To the reader: each result here is what a machine-learned model estimates the named functional would give, not a calculation or measurement. Some random noise has been added.

The entry for a pair of adjacent defects in Si comprising Ni at an interstitial site and Se on a host lattice site records the estimated HSE06 binding energy (drop in energy from two distant neutral defects to one neutral pair) as 0.3 eV.
Density functional theory with estimated HSE06 puts the pair stabilization energy (energy saved by combining two neutral defects into a neutral complex) for the nearest-neighbour configuration of an extra Nb atom between lattice sites and an interstitial F atom in SiGe (F-43m) at 1.2 eV.
For the Mn interstitial attached to the dopant-decorated vacancy Se2V in germanium (remark: all defects neutral), estimated HSE06 gives the interstitial-to-cluster binding energy as 2.7 eV.
The estimated r2SCAN+rVV10 number for the relaxed work of separation of Au(111) on scheelite-type BaWO4(001) with S at 9.5 atoms per nm² between them (remark: this method failed a lab check: a work of adhesion's change between two substrates) is 0.4 J/m².
Property: segregation energy per atom (most stable interface position minus a position inside the semiconductor); system: As on the Si sublattice at the buried interface of Os-covered SiGe(001) (remark: an idealized interface); estimated r2SCAN value: -0.5 eV.
The estimated r2SCAN result for the interfacial segregation energy (energy at the preferred interface site, taking the semiconductor interior as zero) of a single Pd interstitial sitting between the Yb film and the Si(110) surface (remark: an idealized interface) is about -2.51 eV.
Based on estimated r2SCAN+rVV10, the film-substrate work of separation (including relaxation, with the impurity remaining on the surface where it is more stable) for a layer of Sn(100) on a substrate of Mo2N(101) (anti-anatase structure) with F at 1/4 monolayer coverage sandwiched between them (remark: this method has passed no lab check, and failed one on pairs that react) is estimated at 1.4 J/m².
What does estimated r2SCAN give for the dopant segregation energy of the S interstitial where Yb3Ge5 (AlB2 type with ordered vacancies) meets Si(111) (remark: an idealized interface)? -1.5 eV.
Modelling the vacancy-centred Zn2NV cluster in germanium with estimated HSE06, one finds that the vacancy-dopant cluster binding energy (amount by which the neutral cluster lies below all its isolated neutral parts) is 3.2 eV.
Note that the estimated r2SCAN+rVV10 interfacial work of separation for MgO(001) (rock salt structure) covered first with F at an areal density of 3.8 nm^-2 and then with Au(001) (remark: this method failed a lab check: a work of adhesion's change between two substrates) is about 1.07 J/m2.
The entry for an empty O lattice site and Ta at a site normally held by Si on neighbouring sites in HfSiO4 (remark: all defects neutral) records the estimated HSE06 defect-defect binding energy as 0.1 eV.
The estimated HSE06 number for the defect binding energy (pair and separate parts all uncharged, positive means bound) of Te at a site normally held by As in the first coordination shell of H at an interstitial site in GaAs (F-43m) is 0.3 eV.
The estimated HSE06 functional places the defect-pair binding energy (all species neutral, positive for attraction) for a complex of an extra Cu atom between lattice sites and Cr on a host lattice site at nearest-neighbour separation in Ge (Fd-3m) at 1.9 eV.
Entry for substitutional vanadium on the Si site and Ru at a site normally held by Si on neighbouring sites in SiGe, ordered as zinc blende (the real alloy is random): estimated HSE06 binding energy (cost of moving the two defects far apart, all species neutral) = 1.19 eV.
Estimated r2SCAN+rVV10 predicts the relaxed separation energy per unit area for Ta(110) on Ti2N(111) (anti-rutile structure) with 0.94 ML of F trapped beneath the film (remark: this method has passed no lab check, and failed one on pairs that react) to be about 1.15 J/m².
